Estimated by a model fitted to DFT

formula	space group	system	theory	result
gallium antimonide-I	-	complex formed by a tungsten dopant on a gallium site and a zinc dopant on a gallium site	surrogate HSE06	binding energy ((W_Ga–Zn_Ga)⁻ from W_Ga⁰ + Zn_Ga⁻, positive if bound) 0.04 eV
diamond-cubic Ge	Fd-3m	P on Ge's site next to Pt on Ge's site	ML-predicted HSE06	binding energy (neutral defects, positive if bound) 0.93 eV
hafnium silicate	I4₁/amd, tetragonal	complex formed by an aluminum dopant on a hafnium site and a hafnium monovacancy	ML-estimated HSE06	binding energy (n-type limit, EF = Ec, positive if bound) -0.95 eV
4H-silicon carbide	P6₃mc, hexagonal	complex formed by a germanium dopant on a carbon site and an oxygen dopant on a carbon site	ML-predicted HSE06	binding energy ((Ge_C–O_C)⁰ from Ge_C⁰ + O_C⁰, positive if bound) 0.92 eV
cubic indium oxide	-	complex formed by a carbon dopant on an indium site and a gallium dopant on an indium site	ML-HSE06	binding energy (Fermi level at the host's own trapped hole's level, positive if bound) 0.41 eV
monoclinic ZrO2	P21/c	Ba on Zr's site next to Si on Zr's site	surrogate HSE06	binding energy (neutral defects, positive if bound) 1.8 eV
diamond cubic silicon	-	complex formed by silver at a substitutional site and a chlorine interstitial defect	estimated HSE06	binding energy ((Ag_Si–Clᵢ)⁰ from Ag_Si⁻ + Clᵢ⁺, positive if bound) 1.28 eV
sphalerite zinc selenide	-	complex formed by a gallium dopant on a selenium site and a phosphorus dopant on a selenium site	ML-estimated HSE06	binding energy (neutral defects, positive if bound) 1.27 eV
θ-alumina	-	complex formed by a selenium dopant on an oxygen site and a nickel interstitial defect	ML-HSE06	binding energy (neutral defects, positive if bound) 0.47 eV
wurtzite zinc oxide	-	complex formed by a carbon dopant on an oxygen site and an indium dopant on a zinc site	surrogate HSE06	binding energy (neutral defects, positive if bound) 1.47 eV
h-BN	P63/mmc	Ca on B's site next to P on N's site	estimated HSE06	binding energy (n-type limit, EF = Ec, positive if bound) 0.09 eV
zinc-blende ZnTe	-	complex formed by a fluorine dopant on a tellurium site and a sulfur dopant on a tellurium site	ML-HSE06	binding energy (p-type limit, EF = Ev, positive if bound) 0.23 eV
rutile tin dioxide	-	complex formed by a carbon dopant on an oxygen site and a zirconium dopant on a tin site	surrogate HSE06	binding energy ((C_O–Zr_Sn)⁻ from C_O⁻ + Zr_Sn⁰, positive if bound) -0.41 eV
rhombohedral LaAlO3	R-3c	vacancy of La next to a vacancy of La	ML-estimated HSE06	binding energy (neutral defects, positive if bound) 1.4 eV
2H-aluminum nitride	-	complex formed by a lithium dopant on an aluminum site and a native nitrogen interstitial	surrogate HSE06	binding energy (neutral defects, positive if bound) 3.68 eV
HZO	Pc, monoclinic	complex formed by a cadmium dopant on a zirconium site and a lithium dopant on a hafnium site, ordered alloy	estimated HSE06	binding energy ((Cd_Zr–Li_Hf)⁵⁻ from Cd_Zr²⁻ + Li_Hf³⁻, positive if bound) -0.68 eV
zinc-blende indium phosphide	F4̄3m, cubic	complex formed by an arsenic dopant on an indium site and a silicon dopant on an indium site	ML-estimated HSE06	binding energy ((As_In–Si_In)³⁺ from As_In²⁺ + Si_In⁺, positive if bound) -0.5 eV
zinc-blende cadmium telluride	F4̄3m, cubic	complex formed by a cadmium monovacancy and a nitrogen interstitial defect	ML-predicted HSE06	binding energy ((V_Cd–Nᵢ)⁺ from V_Cd⁰ + Nᵢ⁺, positive if bound) 1.14 eV
polar orthorhombic hafnium oxide	Pca2₁, orthorhombic	complex formed by a niobium dopant on a hafnium site and a sulfur dopant on an oxygen site	surrogate HSE06	binding energy ((Nb_Hf–S_O)⁵⁻ from Nb_Hf⁴⁻ + S_O⁻, positive if bound) 0.94 eV
alpha-quartz GeO2	P3121	Na on Ge's site next to interstitial Ge	surrogate HSE06	binding energy ((Na_Ge–Geᵢ)²⁻ from Na_Ge³⁻ + Geᵢ⁺, positive if bound) 3.63 eV
IGZO	P2/m, monoclinic	complex formed by a silver dopant on a zinc site and a native oxygen interstitial, ordered alloy	ML-estimated HSE06	binding energy ((Ag_Zn–Oᵢ)⁺ from Ag_Zn⁰ + Oᵢ⁺, positive if bound) 0.38 eV
wurtzite gallium nitride	-	complex formed by a fluorine dopant on a nitrogen site and a zirconium dopant on a gallium site	estimated HSE06	binding energy (n-type limit, EF = Ec, positive if bound) 0.56 eV
quartz (silica)	P3₂21, trigonal	complex formed by a beryllium interstitial defect and a potassium interstitial defect	estimated HSE06	binding energy ((Beᵢ–Kᵢ)³⁺ from Beᵢ²⁺ + Kᵢ⁺, positive if bound) -1.49 eV
CuAu-I ordered InGaAs2	P-4m2	Hf on Ga's site next to Ta on In's site, an ordered alloy	estimated HSE06	binding energy ((Hf_Ga–Ta_In)²⁺ from Hf_Ga⁺ + Ta_In⁺, positive if bound) -0.17 eV
cubic diamond (carbon)	-	complex formed by arsenic at a substitutional site and a copper interstitial defect	ML-HSE06	binding energy (n-type limit, EF = Ec, positive if bound) 1.89 eV
2H-tungsten diselenide	-	complex formed by a chlorine interstitial defect and a copper interstitial defect	ML-HSE06	binding energy ((Clᵢ–Cuᵢ)²⁺ from Clᵢ⁺ + Cuᵢ⁺, positive if bound) -0.16 eV
magnesium oxide	Fm3̄m, cubic	complex formed by an arsenic dopant on a magnesium site and a sodium interstitial defect	ML-estimated HSE06	binding energy ((As_Mg–Naᵢ)⁰ from As_Mg⁻ + Naᵢ⁺, positive if bound) 0.86 eV
alpha-tin monoxide	-	complex formed by a scandium dopant on a tin site and an yttrium dopant on a tin site	surrogate HSE06	binding energy (EF = Ev + Eg/2, positive if bound) 0.32 eV
β-silicon nitride	-	complex formed by a magnesium dopant on a silicon site and a chromium interstitial defect	surrogate HSE06	binding energy ((Mg_Si–Crᵢ)⁺ from Mg_Si⁻ + Crᵢ²⁺, positive if bound) 2.78 eV
zinc-blende gallium arsenide	-	complex formed by a carbon dopant on an arsenic site and a chlorine dopant on an arsenic site	ML-HSE06	binding energy ((C_As–Cl_As)⁺ from C_As⁻ + Cl_As²⁺, positive if bound) 0.6 eV
hexagonal lanthanum oxide	P3̄m1, trigonal	complex formed by a phosphorus dopant on an oxygen site and a potassium interstitial defect	ML-predicted HSE06	binding energy ((P_O–Kᵢ)⁰ from P_O⁻ + Kᵢ⁺, positive if bound) 0.38 eV
cubic Sc2O3	Ia-3	Li on Sc's site next to interstitial Co	ML-predicted HSE06	binding energy ((Li_Sc–Coᵢ)⁺ from Li_Sc⁻ + Coᵢ²⁺, positive if bound) 2.55 eV